Compound; Symmetry; Theory; Remark; Result
interface of BaTixGe1−xO3 (x = 0.5) with AgTaO3, pseudomorphic on BaSn0.25Ti0.75O3(001); -; an ML model of a dielectric-dependent hybrid + SOC; this method failed a lab check; valence-band edge of BaTi0.5Ge0.5O3 above that of AgTaO3 -0.39 eV
S0.44Te0.36Ge0.2 glass; -; an ML model of a learned potential; -; density 3.89 g/cm3
tetragonal HfTaNb2S2; P4/mmm; ML-DFT (r2SCAN); -; incompressibility 119 GPa
SiGe(001)–YH2 interface; -; ML-r2SCAN with HSE06 band edges; this method failed a lab check; Schottky barrier to the conduction band 0.33 eV